Learned estimates of DFT results for materials that may not exist (not calculations):

When Ti2Al3Si2 (C2/m, monoclinic) is calculated with ML-r²SCAN, the avg. Im ε_inter for λ from 800 to 2500 nm is 34.1.
We ran ML-r²SCAN on ZrTiOs2 (Fm-3m) and found that its avg. Im ε_inter for λ from 800 to 2500 nm is 21.3.
We ran ML-r²SCAN on Ca3In4Zn (Cmcm, orthorhombic) and found that its avg. Im ε_inter for λ from 800 to 2500 nm is 31.4.
When Cu2Ni10Ge12Ru5Rh7 (Cmmm, orthorhombic) is calculated with ML-r²SCAN, the avg. Im ε_inter for λ from 800 to 2500 nm is 39.3.
We ran ML-r²SCAN on NbAl2V12 (P1, triclinic) and found that its avg. Im ε_inter for λ from 800 to 2500 nm is 56.8.
When YPtCuGa2 (P4/nmm, tetragonal) is calculated with ML-r²SCAN, the avg. Im ε_inter for λ from 800 to 2500 nm is 38.5.
We ran ML-r2SCAN+rVV10 on BeYGeTe3 (Cmcm, orthorhombic) and found that its avg. Im ε_inter for λ from 800 to 2500 nm is 3.8.
We ran ML-r²SCAN on V5Mo4Co (P4/mmm, tetragonal) and found that its avg. Im ε_inter for λ from 800 to 2500 nm is 57.0.
We ran ML-r²SCAN on La2Ag2AlSi (P4_2/mmc, tetragonal) and found that its avg. Im ε_inter for λ from 800 to 2500 nm is 31.9.
We ran ML-r²SCAN on Sr3In2Ge7 (P3m1, trigonal) and found that its avg. Im ε_inter for λ from 800 to 2500 nm is 17.6.
When IrCuBe2 (Fm-3m, cubic) is calculated with ML-r²SCAN, the avg. Im ε_inter for λ from 800 to 2500 nm is 38.8.
We ran ML-r²SCAN on La2MgIrW (Cm, monoclinic) and found that its avg. Im ε_inter for λ from 800 to 2500 nm is 39.5.